Estimated by a model fitted to DFT

crystal, functional, remark, result
film of LaZn(111) (Pm-3m) on PdSb2(111) (Pa-3), surrogate r2SCAN+rVV10, -, ideal work of separation (W_sep) 2.91 J m⁻²
Fd-3m LaRu2(100) on Im-3m Li(100), surrogate r2SCAN+rVV10, -, ideal work of separation (W_sep) 1.94 J m⁻²
Pnnm PtGe2(010) on Cmcm Sr3Sn2O7(100), surrogate r2SCAN+rVV10, this method failed a lab check: work of separation, ideal work of separation (W_sep) 0.85 J m⁻²
TiAl(101) on top of BaO-terminated BaSnO3(001), surrogate r2SCAN+rVV10, this method failed a lab check: a work of adhesion's change between two substrates, separation work 1.23 J m⁻²
film of LiPd(0001) (P-6m2) on LaRu2(111) (Fd-3m), surrogate r2SCAN+rVV10, -, ideal work of separation (W_sep) 2.79 J m⁻²
R-3m KYS2(0001) on P42/mmc PtS(100), surrogate r2SCAN+rVV10, -, ideal work of separation (W_sep) 0.93 J m⁻²
film of VN(100) (Fm-3m) on NaI(100) (Fm-3m), surrogate r2SCAN+rVV10, this method failed a lab check: work of separation, ideal work of separation (W_sep) 0.34 J m⁻²
film of AgBr(100) (Fm-3m) on CaZn2P2(0001) (P-3m1), surrogate r2SCAN+rVV10, -, ideal work of separation (W_sep) 0.68 J m⁻²
P42/mnm V8N(100) on Amm2 BaTiO3(100), surrogate r2SCAN+rVV10, this method failed a lab check: work of separation, ideal work of separation (W_sep) 3.31 J m⁻²
film of SrHg(111) (Pm-3m) on ZrO2(111) (Fm-3m), surrogate r2SCAN+rVV10, this method failed a lab check: work of separation, ideal work of separation (W_sep) 0.95 J m⁻²
I-42m NiSi3P4(100) on C2/m In2Si2O7(110), surrogate r2SCAN+rVV10, -, ideal work of separation (W_sep) 0.7 J m⁻²
film of InSe(0001) (P63/mmc) on LiH(100) (Fm-3m), surrogate r2SCAN+rVV10, -, ideal work of separation (W_sep) 0.27 J m⁻²
film of HfO2(111) (Fm-3m) on K3Bi(0001) (P63/mmc), surrogate r2SCAN+rVV10, -, ideal work of separation (W_sep) 0.57 J m⁻²
film of KN3(001) (I4/mcm) on CdZnTe2(100) (P-4m2) [zincblende (110)], surrogate r2SCAN+rVV10, -, ideal work of separation (W_sep) 0.29 J m⁻²
film of MnGa(001) (P4/mmm) on HfC(100) (Fm-3m), surrogate r2SCAN+rVV10, -, ideal work of separation (W_sep) 2.75 J m⁻²
film of VIr3(100) (Pm-3m) on TiP2S6(100) (Fdd2), surrogate r2SCAN+rVV10, this method failed a lab check: work of separation, ideal work of separation (W_sep) 2.55 J m⁻²